Estimates for ideal, clean interfaces

{"formula": "Cmcm Zr3AlN(021) on Pm-3m Ti3InN(100)", "xc": "ML-predicted r²SCAN+rVV10", "interface separation energy [J/m2]": 3.6}